Q: What does ML-r²SCAN+rVV10 give for bilayer NbPdSe5 (remark: this method failed a lab check)?
A: The work of separation is 0.370 J/m2.

Task: estimate the ML-r²SCAN+rVV10 result for AgScTe2 (100) in P21.
Answer: ionization potential 5.41 eV

Task: estimate the ML-HSE06 with spin-orbit coupling where it matters, averaged at 300 K, over all directions result for As4CdGa4Te in R3m.
Answer: average effective mass of holes with the HSE06 hybrid functional 0.39 m_e

Task: estimate the ML-r2SCAN result for a neutral vacancy on the molybdenum sublattice in molybdenum disilicide (MoSi2) in P6222 (under molybdenum-rich conditions).
Answer: energy of formation 2.97 eV

Task: estimate the ML-r²SCAN+rVV10, averaged at 300 K result for Li2SSe2Sn in Cmc21.
Answer: mean hole effective mass m_h* 1.30 m_e

Q: What does ML-r2SCAN give for FrN4ScZr2 in P4/mmm?
A: The bulk modulus is 151 GPa.

Task: estimate the ML-r2SCAN result for the Pt–Sm antisite pair in Pt₄SmBa in F4̄3m, cubic (charge: 0).
Answer: close anti-site pair energy 3.47 eV

Task: estimate the ML model of a learned potential result for S-Ge-Se-As glass (13 at.% Ge, 9 at.% Se and 2 at.% As, balance S).
Answer: density (d) 2.41 g/cm^3

Q: What does ML-r²SCAN+rVV10 give for AgMg(110)/Ca-terminated orthorhombic perovskite-structured CaSnO3(010) (remark: this method failed a lab check)?
A: The work of separation is 0.95 J/m2.

Task: estimate the ML-r²SCAN+rVV10 result for RbAuS2O8 in C2/c.
Answer: predicted E_g 1.97 eV

Task: estimate the ML-r²SCAN+rVV10 with HSE06 band edges result for an Al(100)/In4Se3(010) Schottky contact (remark: this method failed a lab check).
Answer: Schottky barrier height for electrons 0.16 eV

Task: estimate the ML-r²SCAN+rVV10 with HSE06 band edges result for WSe2(0001) with a cubic GaN(110) overlayer.
Answer: valence band offset (GaN relative to WSe2) -1.27 eV

Q: What does ML-r²SCAN+rVV10 give for monolayer BiOCl on Ru(10-10)?
A: The work of adhesion W_adh for rigid separation is 0.71 J/m2.

Q: What does ML-r2SCAN give for Ge3Rh3Ru3ScTi2 in P1?
A: The formation enthalpy is -0.78 eV/atom.

Task: estimate the ML-r²SCAN+rVV10 result for titanium niobium bismuth oxide glass (Ti0.55Nb0.3Bi0.15O2.075) (remark: a learned potential made the glass).
Answer: mass per unit volume 5.01 g/cm^3

Task: estimate the ML-r²SCAN+rVV10 result for VNi3(101)/Ge(110), coincidence cell 3 (remark: this method failed a lab check).
Answer: work of separation 3.97 J/m2

Q: What does ML-r2SCAN give for Sc-Si-O glass (cation ratio Sc:Si = 82:18) (remark: a learned potential made the glass)?
A: The total dielectric constant (electronic + ionic) is 16.2.

Q: What does ML-r²SCAN and r²SCAN+rVV10 give for GeKLaS4 in P21?
A: The static relative permittivity is 10.2.

Q: What does ML-r²SCAN+rVV10 give for calcium silicon oxide glass (Ca0.52Si0.48O1.48) (remark: a learned potential made the glass)?
A: The mass per unit volume is 2.82 g/cm^3.

Task: estimate the ML-r²SCAN+rVV10 with HSE06 band edges result for a MoB2(10-14)/LaOBr(001) Schottky contact, coincidence cell 2 (remark: this method failed a lab check).
Answer: Schottky barrier height for electrons 1.52 eV

Q: What does ML-r²SCAN+rVV10 give for C8H12ClNO2 in Cc?
A: The hole eff. mass is 9.4 m_e.

Task: estimate the ML-r2SCAN result for La13Zn10GeBiPt4 in P4/mmm.
Answer: formation enthalpy -0.69 eV/atom

Q: What does ML-r²SCAN+rVV10 give for the (10-10) surface of Ru2Pt in P63/mmc?
A: The surface energy σ is 3.00 J/m2.

Q: What does ML-RPBE give for the (10-10) surface of NbS in P-6m2?
A: The CO adsorption energy (RPBE) is -1.91 eV.